formula  space group  method  remark  result
monoclinic AgCsPoSe2Sn  #12  ML-r2SCAN+rVV10  -  hole effective mass m_h* 0.67 m₀
ZrSiS/1L WSSe (Se side down) contact  -  ML-r2SCAN+rVV10 with HSE06 band edges  this method failed a lab check  n-type SBH 1.56 eV